Rough figures, taken from calculations and perturbed at random

Calculations on the B_Si-Hf_Si complex in β-Si3N4 with approximate HSE06 (remark: some electrons of B_Si–Hf_Si(-2) may be the host's own; some electrons of B_Si–Hf_Si(-3) may be the host's own) yield an energy of the -2/-3 transition above the valence band top of 5.34 eV.
With approximate HSE06, we obtain for a nearest-neighbor pair of a La atom occupying a Hf site and C substituting for O in monoclinic HfO2 a 0/-1 level relative to the VBM of 3.19 eV.
With approximate HSE06, we obtain for a vacancy of C next to a vacancy of C in 4H-SiC a ε(-1/-2) above the valence band maximum of 2.89 eV.
Calculations on one C atom in place of a host N atom directly beside Al substituting for B in h-BN (P63/mmc) with approximate HSE06 yield a E(0/-1) − E_VBM of 2.53 eV.
Calculations on Sb at a site normally held by Sn and one Zn atom in place of a host Sn atom side by side in rutile SnO2 with approximate HSE06 yield a ε(+1/0) − E_V of 0.33 eV.
Calculations on a V_O vacancy next to a H_i interstitial in rock-salt MgO with approximate HSE06 (remark: the atom fills the vacancy) yield a (+3/+1) level measured from the valence band maximum of 1.17 eV.
With approximate HSE06, we obtain for the first-neighbour pair formed by the In-on-Ga substitution and N occupying one O site in β-Ga2O3 a transition level above valence band (0/-1) of 2.15 eV.
Calculations on interstitial H in the first coordination shell of one Si atom in place of a host Zn atom in wurtzite ZnO (P63mc) with approximate HSE06 yield a +3/+1 level relative to the VBM of 2.41 eV.
Calculations on Zn on Ga's site next to a vacancy of Ga in hexagonal GaN with approximate HSE06 (remark: Zn_Ga–v_Ga(-4) may not be converged; Zn_Ga–v_Ga can rearrange into a lower defect) yield a -3/-4 level relative to the VBM of 2.69 eV.
Calculations on a nearest-neighbor pair of a vacant aluminum site and substitutional boron on the aluminum sublattice in wurtzite AlN with approximate HSE06 (remark: B_Al–v_Al can rearrange into a lower defect) yield a transition level for 0/-1 relative to the VBM of 2.06 eV.
Calculations on the N_O-Sc_Zr complex in monoclinic ZrO2 (P21/c) with approximate HSE06 yield a E(+2/+1) − E_VBM of 1.85 eV.
With approximate HSE06, we obtain for a F atom occupying an O site next to a V_Al vacancy in alpha-Al2O3 (R-3c) (remark: the host may rearrange around F_O–v_Al(+2); the host may rearrange around F_O–v_Al(+1)) a +2/+1 charge-state transition energy above the VBM of 1.27 eV.